# Values estimated by a neural network for real and hypothetical materials (not calculations)

[ML-r2SCAN] Pt3Sr4O10 (Cmcm, no. 63), neutral O monovacancy, O-rich: defect formation energy = 2.2 eV
[ML-r2SCAN] HgAuRb (Pnma, no. 62), neutral Rb monovacancy, Rb-rich: defect formation energy = 1.6 eV